amorphous Si69Ta24La7 oxynitride with 19% N was studied in an ML model of a learned potential, where its mass density equals 3.99 g/cm3. amorphous Y60Si40 oxide was studied in an ML model of a learned potential, where its mass density equals 4.19 g/cm3.